* rhombohedral TiGeO3 in R3m, #160: ML-r2SCANh electronic permittivity 5.29
* crystalline Ta3V on a-ZrO2, with 4.5 interfacial O atoms per nm²: ML-r²SCAN (remark: a learned potential made the glass; this method failed a lab check) effective work function 3.81 eV
* LaYCuPO2 in P63mc: ML-HSE electronic permittivity 7.51
* P43212 ZnP2(001) on C2/m SrBi2O4(100): ML-r2SCAN+rVV10 with HSE06 band edges valence offset (film less substrate) 1.43 eV